CrF₆Li (space group P1̄, triclinic) by ML-r²SCAN+U => G-modulus 15.9 GPa
Hg2BeSe3 (space group Imm2) by ML-r²SCAN+rVV10 => G-modulus 21.3 GPa